Machine-learning estimates, not calculations

Interstitial Ge diffusion in ZrSiO4 (I41/amd) (zircon-type, charge +2) was studied in ML-predicted r2SCAN, where its hopping barrier for long-range diffusion equals 0.47 eV.
Within ML-estimated r2SCAN, interstitial C carrying total charge -2 in SiO2 (α-quartz) is found to have a migration barrier of 1.72 eV.
Within ML-estimated r2SCAN, Zr-site P with an adjacent Zr vacancy in ZrN (Fm-3m) (rock-salt) is found to have a kinetic barrier to long-range diffusion of 3.2 eV.
Ge_i^+2 in bixbyite In2O3 was studied in estimated HSE06, where its diffusion barrier equals 1.23 eV.